* Ir(001) on MoN(10−11) (δ-MoN structure): ML-r2SCAN+rVV10 (remark: this method failed a lab check) work of separation 4.68 J/m²
* Ta(110) on Re-ended ReB2(0001) (rhenium diboride structure): ML-r2SCAN+rVV10 (remark: this method failed a lab check) work of separation 5.73 J/m²
* Ag (001) deposited on Si-terminated V3Si (111): ML-r2SCAN+rVV10 (remark: this method failed a lab check) work of separation 2.43 J/m²
* CuPd (110) deposited on V-terminated V3Si (111): ML-r2SCAN+rVV10 (remark: this method failed a lab check) work of separation 4.04 J/m²
* Mo (110) deposited on B-terminated HfB2 (0001): ML-r2SCAN+rVV10 (remark: this method failed a lab check) work of separation 6.12 J/m²
* Sb (0001) deposited on CaZrO3 (001): ML-r2SCAN+rVV10 (remark: this method failed a lab check) work of separation 0.37 J/m²
* Os (0001) deposited on Ti-terminated Ti3SiC2 (0001): ML-r2SCAN+rVV10 (remark: this method failed a lab check) work of separation 5.93 J/m²
* W (110) deposited on Pt-terminated PtCoO2 (0001): ML-r2SCAN+rVV10 (remark: this method failed a lab check) work of separation 6.52 J/m²
* Ir (001) deposited on diamond-type C (111): ML-r2SCAN+rVV10 (remark: this method failed a lab check) work of separation 2.95 J/m²
* Ga (010) deposited on V-terminated V2AlC (0001): ML-r2SCAN+rVV10 (remark: this method failed a lab check) work of separation 3.70 J/m²
* In (101) deposited on BaO (110): ML-r2SCAN+rVV10 (remark: this method failed a lab check) work of separation 1.11 J/m²
* In (101) deposited on MgCO3 (10−14): ML-r2SCAN+rVV10 (remark: this method failed a lab check) work of separation 0.32 J/m²
* Ta(110) on Zr-ended Zr2SnC(0001) (211 MAX structure): ML-r2SCAN+rVV10 (remark: this method failed a lab check) work of separation 4.32 J/m²
* Hf(0001) on O-ended PdCoO2(0001) (delafossite structure): ML-r2SCAN+rVV10 (remark: this method failed a lab check) work of separation 5.89 J/m²
* Re (0001) deposited on ZnTiO3 (10−14): ML-r2SCAN+rVV10 (remark: this method failed a lab check) work of separation 1.69 J/m²
* Bi (0001) deposited on CaMoO4 (001): ML-r2SCAN+rVV10 (remark: this method failed a lab check) work of separation 0.28 J/m²
* Pd (111) deposited on TaN-terminated ε-TaN-type TaN (11−21): ML-r2SCAN+rVV10 (remark: this method failed a lab check) work of separation 3.58 J/m²
* Au (001) deposited on Pd2Si (11−21): ML-r2SCAN+rVV10 (remark: this method failed a lab check) work of separation 2.60 J/m²
* CuPd (110) deposited on CoSi2 (110): ML-r2SCAN+rVV10 (remark: this method failed a lab check) work of separation 3.79 J/m²
* Pd (001) deposited on V-terminated V3Si (001): ML-r2SCAN+rVV10 (remark: this method failed a lab check) work of separation 4.98 J/m²
* Na(110) on AlN(11−20) (wurtzite structure): ML-r2SCAN+rVV10 (remark: this method failed a lab check) work of separation 0.71 J/m²
* Sc (0001) deposited on O-terminated PtCoO2 (0001): ML-r2SCAN+rVV10 (remark: this method failed a lab check) work of separation 5.88 J/m²
* Pt(111) on Si-ended RuSi(111) (caesium chloride structure): ML-r2SCAN+rVV10 (remark: this method failed a lab check) work of separation 3.79 J/m²
* Al(111) on Ti-ended Ti2AlN(0001) (211 MAX structure): ML-r2SCAN+rVV10 (remark: this method failed a lab check) work of separation 3.97 J/m²
* Cu(001) on NaTaO3(120) (orthorhombic perovskite structure): ML-r2SCAN+rVV10 (remark: this method failed a lab check) work of separation 0.77 J/m²
* Pd (111) deposited on Ti-terminated Ti3AlC2 (0001): ML-r2SCAN+rVV10 (remark: this method failed a lab check) work of separation 5.63 J/m²
* Al (001) deposited on Pt2Si (112): ML-r2SCAN+rVV10 (remark: this method failed a lab check) work of separation 3.00 J/m²
* NiAl(110) on Mo2N(100) (anti-anatase structure): ML-r2SCAN+rVV10 (remark: this method failed a lab check) work of separation 3.09 J/m²
* Ni (001) deposited on C54-type TiSi2 (001): ML-r2SCAN+rVV10 (remark: this method failed a lab check) work of separation 4.73 J/m²
* Al (111) deposited on W2C (101): ML-r2SCAN+rVV10 (remark: this method failed a lab check) work of separation 3.41 J/m²
* Ni(111) on Ta-ended Ta2B(001) (CuAl2 structure): ML-r2SCAN+rVV10 (remark: this method failed a lab check) work of separation 5.38 J/m²
* Cu (111) deposited on Li2O (110): ML-r2SCAN+rVV10 (remark: this method failed a lab check) work of separation 1.05 J/m²